Surrogate-model predictions

ML-estimated HSE gives the (C_N + C_i) complex in 2H-aluminum nitride a pair binding energy for neutral pair from neutral constituents (energy released on pairing) of 3.08 eV. surrogate HSE predicts that the (C_P + Li_In) complex in zinc-blende indium(III) phosphide has a pair binding energy for (C_P–Li_In)••• from C_P′ + Li_In× + 4 h⁺ (energy released on pairing) of 0.95 eV. ML-HSE gives the (Al_Ga + Mn_Ga) complex in β-gallium(III) oxide a pair binding energy for neutral pair from neutral constituents (energy released on pairing) of 0.02 eV. ML-estimated HSE gives the (S_Te + Cl_i) complex in cubic cadmium telluride a pair binding energy for p-type limit, EF = Ev (energy released on pairing) of 0.39 eV. estimated HSE gives Mo on Zn's site next to Ti on Zn's site in ZnTe [F-43m] a pair binding energy for (Mo_Zn–Ti_Zn)′ from Mo_Zn′ + Ti_Zn× (energy released on pairing) of 0.14 eV. ML-HSE gives the (C_i + F_i) complex in low quartz (silicon dioxide) a pair binding energy for EF = Ev + Eg/2 (energy released on pairing) of 2.01 eV. ML-HSE gives the (Cu_Al + Si_Al) complex in α-aluminum oxide [R-3c] a pair binding energy for (Cu_Al–Si_Al)• from Cu_Al× + Si_Al• (energy released on pairing) of 0.37 eV. ML-estimated HSE gives the (Nb_Zn + Li_i) complex in zincite (zinc(II) oxide) a pair binding energy for (Nb_Zn–Li_i)• from Nb_Zn• + Li_i• + e⁻ (energy released on pairing) of -0.44 eV. surrogate HSE gives the (Lu_B + Si_B) complex in h-boron nitride a pair binding energy for (Lu_B–Si_B)′ from Lu_B× + Si_B′ (energy released on pairing) of 1.14 eV. ML-predicted HSE predicts that the (Ag_Ge + Sb_Ge) complex in zinc-blende Si0.5Ge0.5 (modeled as an ordered alloy) has a pair binding energy for n-type limit, EF = Ec (energy released on pairing) of 0.63 eV. ML-predicted HSE predicts that the (Na_Be + Y_Be) complex in wurtzite beryllia [P63mc] has a pair binding energy for (Na_Be–Y_Be)•• from Na_Be• + Y_Be• (energy released on pairing) of 0.34 eV. ML-HSE predicts that the (Ta_Ti + Y_Ti) complex in tetragonal STO has a pair binding energy for neutral pair from neutral constituents (energy released on pairing) of 2.98 eV. estimated HSE predicts that Ca on Si's site next to Li on Si's site in Si2N2O [Cmc21] has a pair binding energy for neutral pair from neutral constituents (energy released on pairing) of 2.57 eV. ML-estimated HSE predicts that the (Ge_Cu + V_O) complex in cuprite (copper(I) oxide) has a pair binding energy for neutral pair from neutral constituents (energy released on pairing) of 0.41 eV. surrogate HSE gives the (B_Al + Zr_Al) complex in zinc-blende aluminum arsenide [F-43m] a pair binding energy for (B_Al–Zr_Al)× from B_Al× + Zr_Al× (energy released on pairing) of 0.18 eV. estimated HSE predicts that the (Sn_In + Zr_In) complex in IGZO (InGaZnO4) [P2/m] (modeled as an ordered alloy) has a pair binding energy for neutral pair from neutral constituents (energy released on pairing) of -0.27 eV. estimated HSE predicts that the (W_Ga + Li_i) complex in wurtzite gallium(III) nitride [P63mc] has a pair binding energy for (W_Ga–Li_i)••• from W_Ga•• + Li_i• (energy released on pairing) of -0.83 eV. ML-predicted HSE gives O on Hf's site next to P on O's site in HfZrO4 [Pc] (an ordered alloy) a pair binding energy for (O_Hf–P_O)′′′ from O_Hf′′ + P_O′ (energy released on pairing) of 1.81 eV. ML-HSE gives the (H_i + Li_i) complex in α-calcium fluoride a pair binding energy for (H_i–Li_i)× from H_i′ + Li_i• (energy released on pairing) of 1.08 eV. ML-HSE gives the (Al_Y + Li_i) complex in cubic yttria a pair binding energy for (Al_Y–Li_i)• from Al_Y× + Li_i• (energy released on pairing) of 0.53 eV. estimated HSE gives the (Ga_Mo + W_Mo) complex in molybdenite (molybdenum disulphide) [P63/mmc] a pair binding energy for neutral pair from neutral constituents (energy released on pairing) of -0.08 eV. estimated HSE predicts that the (Ca_Si + K_i) complex in β-silicon nitride [P63/m] has a pair binding energy for (Ca_Si–K_i)• from Ca_Si× + K_i• (energy released on pairing) of 0.86 eV. ML-predicted HSE predicts that the (Ge_Si + Sn_Hf) complex in zircon-type hafnium orthosilicate has a pair binding energy for (Ge_Si–Sn_Hf)× from Ge_Si× + Sn_Hf× (energy released on pairing) of 0.07 eV. ML-HSE gives the (Sn_Zn + Cr_i) complex in zinc-blende ZnS [F-43m] a pair binding energy for n-type limit, EF = Ec (energy released on pairing) of 0.75 eV.